Surrogate-model predictions

When Fe on the Ga sublattice as a nearest neighbour of a single Fe atom replacing Ga in beta-Ga2O3 is calculated with surrogate HSE06 (remark: shallow levels aren't counted), the thermodynamic +1/0 level above the valence band is 0.67 eV.
We ran surrogate HSE06 on substitutional B on the Mg sublattice next to Se in place of one O atom in MgO [Fm-3m] (remark: shallow levels aren't counted) and found that its (+4/+3) level measured from the valence band maximum is 0.18 eV.
We ran ML-estimated HSE06 on the Ge_In-Sr_In pair in bixbyite In2O3 (remark: shallow levels aren't counted) and found that its transition level above valence band (+1/0) is 0.5 eV.
When B on Si's site next to Br on N's site in β-Si3N4 is calculated with estimated HSE06 (remark: shallow levels aren't counted), the +1/-1 thermodynamic level (from VBM) is 4.09 eV.
When Se occupying one Si site as a nearest neighbour of the Cr_i defect in Si-I is calculated with estimated HSE06 (remark: shallow levels aren't counted), the transition level above valence band (+1/0) is 1.03 eV.
When a complex of a Ga_Al substitution and a Lu_Al substitution in α-Al2O3 [R-3c] is calculated with ML-estimated HSE06 (remark: shallow levels aren't counted), the 0/-2 level relative to the VBM is 7.25 eV.
We ran ML-estimated HSE06 on indium in place of one zirconium atom next to a zinc atom occupying a zirconium site in zircon, ZrSiO4 (remark: shallow levels aren't counted) and found that its transition level above valence band (-2/-3) is 1.63 eV.
We ran ML-predicted HSE06 on the nearest-neighbour configuration of La occupying one Ga site and the Ga monovacancy in cubic GaAs (remark: shallow levels aren't counted) and found that its thermodynamic 0/-1 level above the valence band is 0.26 eV.